Ga₃NiCo(010) surface (space group #10) / an ML model of the study of adsorption in HSE06 (starting from r2SCAN's structures) / energy of adsorption of CO from the Heyd–Scuseria–Ernzerhof (HSE06) functional -1.5 eV
LaHfSb (space group I4/mmm), (110) surface / an ML model of the study of adsorption in HSE06 (starting from r2SCAN+rVV10's structures) / E_ad of O using HSE06 -3.1 eV
LaO(110) surface (space group #225) / ML-RPBE / N adsorption energy (RPBE) -0.6 eV
Ca₁₀Si₂₀B₃Ru₁₅(100) surface (space group #117) / ML-BEEF-vdW, on RPBE's structures / E_ads of CO (BEEF-vdW) -1.8 eV
SnGa₂AgSr(010) surface (space group #44) / ML-RPBE / adsorption energy of HCOO calculated with the RPBE functional -2.1 eV
Al₄Pd₃Co(101̄1) surface (space group #146) / ML-RPBE / H adsorption energy (RPBE) -0.2 eV
MgAg₂SiS₄(211) surface (space group #82) / ML-r2SCAN meta-GGA / adsorption energy E_ads of H at the r2SCAN level 0.8 eV
V₂Te₅(001) surface (space group #15) / ML-RPBE / adsorption energy of CH₃ calculated with the RPBE functional 1.2 eV
CaPdCd (space group Pnma), (210) surface / ML-r2SCAN meta-GGA / ΔE_OH* (r2SCAN) -1.4 eV
PtPdB (space group Fdd2), (010) surface / ML-RPBE / H adsorption energy (RPBE) -0.3 eV
Mg₂BaN₂(001) surface (space group #62) / ML-RPBE / H adsorption energy (RPBE) -0.7 eV
MgAl₂Ti₂(011̄5) surface (space group #166) / an ML model of the study of adsorption in HSE06 (starting from r2SCAN's structures) / E_ad of H using HSE06 -1.0 eV
ScLaSi(112̄1) surface (space group #189) / ML-RPBE / adsorption energy of CH₃ calculated with the RPBE functional -0.1 eV
double perovskite WZnSr₂O₆(001) surface (space group #14) / ML-r2SCAN meta-GGA / ΔE_H₂O* (r2SCAN) -1.0 eV
Nb₄Ti₂Ta₃U₆B₁₈(112̄0) surface (space group #160) / ML-RPBE / H adsorption energy (RPBE) -0.8 eV
Al₅Mn₂(0001) surface (space group #194) / ML-r2SCAN meta-GGA / adsorption energy E_ads of O at the r2SCAN level -1.9 eV
Ti2Cr2Ge3 (space group C2/m), (001) surface / ML-RPBE / N adsorption energy (RPBE) -0.8 eV
CaO(100) surface (space group #225) / ML-BEEF-vdW, on RPBE's structures / H adsorption energy (BEEF-vdW) 1.4 eV
Pt₄PdCu(001) surface (space group #15) / ML-RPBE / adsorption energy of OH calculated with the RPBE functional 0.7 eV
GaAgSe₂(101) surface (space group #122) / ML-RPBE / O adsorption energy (RPBE) 1.9 eV
Tl₁₂Sb(301) surface (space group #204) / an ML model of the study of adsorption in HSE06 (starting from r2SCAN's structures) / E_ad of N using HSE06 1.9 eV
Hg2CuTi-type AlMnTi₂(210) surface / ML-RPBE / adsorption energy of CO calculated with the RPBE functional -2.4 eV
ZrGe (space group Pnma), (210) surface / ML-BEEF-vdW, on RPBE's structures / E_ads of OH (BEEF-vdW) -1.0 eV
Ba2Pu5O9 (space group P4/mmm), (001) surface / ML-RPBE / O adsorption energy (RPBE) -0.7 eV
CrMoC₂(101̄0) surface (space group #194) / ML-RPBE / N adsorption energy (RPBE) -0.8 eV
HfSr₂O₄(001) surface (space group #139) / an ML model of the study of adsorption in HSE06+D4 (starting from r2SCAN's structures) / F* adsorption energy ΔE_ads (hybrid DFT, HSE06+D4) 0.7 eV
MnTi₈Tl₂Sb₅(100) surface (space group #97) / ML-r2SCAN meta-GGA / adsorption energy E_ads of F at the r2SCAN level -2.5 eV
Sr2AuGa3 (space group Pmm2), (111) surface / ML-RPBE / O adsorption energy (RPBE) -1.1 eV
GaNi₃(110) surface (space group #223) / ML-RPBE / O adsorption energy (RPBE) 0.2 eV
PtNi₅Se₂(001) surface (space group #139) / ML-r2SCAN meta-GGA / ΔE_OH* (r2SCAN) 1.7 eV
Ta2NbAg2S4 (space group Cm), (001) surface / ML-r2SCAN meta-GGA / ΔE_CO* (r2SCAN) -0.8 eV
NbIr3 (space group Pm-3m), (111) surface / ML-r2SCAN meta-GGA / adsorption energy E_ads of H at the r2SCAN level -0.8 eV